Calculated results with some random noise added

A Mn substitutional on Ga next to a P substitutional on N in wurtzite GaN (P63mc) was studied in approximate HSE06, where its (2+/+) defect level above the top of the valence band equals 0.58 eV. Within approximate HSE06, an As substitutional on Te next to a P substitutional on Te in zincblende CdTe (remark: a lower state of As_Te–P_Te(+1) may be missing) is found to have a (+/2−) defect level above the top of the valence band of 0.75 eV. A P substitutional on Si next to a H interstitial in zircon-type ZrSiO4 was studied in approximate HSE06, where its association energy (isolated defects minus complex) for (P_Si-H_i)^2+ formed from P_Si^+ + H_i^+ equals 0.07 eV. Within approximate HSE06, a Zr substitutional on In next to the O vacancy in bixbyite In2O3 is found to have an association energy (isolated defects minus complex) for (Zr_In-V_O)^3+ formed from Zr_In^+ + V_O^2+ of -0.96 eV. Within approximate HSE06, a substitutional In impurity next to a substitutional S impurity in α-Ge (remark: a level of In_Ge–S_Ge(-1) may be missing) is found to have a (0/−) defect level above the top of the valence band of 0.65 eV. Within approximate HSE06, a Nb substitutional on Zr next to the Zr vacancy in monoclinic ZrO2 (remark: the host may rearrange around Nb_Zr–v_Zr(+1); the host may rearrange around v_Zr(0); v_Zr can rearrange into a lower defect) is found to have an association energy (isolated defects minus complex) for (Nb_Zr-V_Zr)^+ formed from Nb_Zr^+ + V_Zr^0 of -0.13 eV. A B substitutional on C next to an O interstitial in 4H-SiC was studied in approximate HSE06, where its (+/−) defect level below the bottom of the conduction band equals 1.11 eV. Within approximate r²SCAN, Hf migration by the interstitial mechanism in MoS2 (P63/mmc) (bulk 2H, charge 0) (remark: In r2SCAN a form with the displaced host atom further from the guest, or the host further rearranged, lies up to 0.3 eV below the lowest compact form; If the spin changes on the way, to 2 unpaired electrons, the barrier in r2SCAN could be as low as 1.14 eV) is found to have a ΔE_m for migration in the (0 0 1) plane of 1.39 eV. Within approximate HSE06, a Zn substitutional on Ga next to a Zn substitutional on Ga in 3C-GaP is found to have an association energy (isolated defects minus complex) for E_F at midgap of -0.46 eV. A Si substitutional on Sc next to a H interstitial in bixbyite Sc2O3 was studied in approximate HSE06, where its (2+/0) defect level above the top of the valence band equals 4.07 eV. A La substitutional on Hf next to a Sr substitutional on Hf in monoclinic ordered Hf0.5Zr0.5O2 (Pc) (ordered alloy) was studied in approximate HSE06 (remark: the host may rearrange around La_Hf–Sr_Hf(+2); the host may rearrange around La_Hf–Sr_Hf(+1)), where its (2+/+) defect level above the top of the valence band equals 0.12 eV. Fe on Ga's site next to S on O's site in β-Ga2O3 (C2/m) was studied in approximate HSE06, where its association energy (isolated defects minus complex) for neutral pair from neutral constituents equals -0.22 eV. Within approximate r²SCAN, Ti-vacancy-assisted migration of Ti-site Pd in rocksalt TiN is found to have a ΔE_m for 3D migration of 3.04 eV. Within approximate HSE06, Na diffusing interstitially in rutile SnO2 (+1 charge state) is found to have an energy barrier for migration along [0 0 1] of 0.32 eV. Within approximate HSE06, a La substitutional on Hf next to a Ta substitutional on Hf in monoclinic HfO2 is found to have an association energy (isolated defects minus complex) for (La_Hf-Ta_Hf)^0 formed from La_Hf^- + Ta_Hf^+ of 0.15 eV. Within approximate r²SCAN, Sb diffusing interstitially in hexagonal BN (+1 charge state, unpaired electrons: 2) is found to have a ΔE_m for migration in the (0 0 1) plane of 0.24 eV.